- Ca2Cd2As2Se (R-3m): ML-evGW0 estimated band gap 2.0 eV
- V4NiP (Pmc21): ML-DFT-r2SCAN bulk modulus 209 GPa
- Fr2Li6Au2Se7 (P43212), neutral Li vacancy, Li-rich: ML-DFT-r2SCAN formation energy 3.0 eV
- Ag3Cr7O12 (P63/mcm): ML-r2SCAN+U mean electron effective mass 1.6 electron masses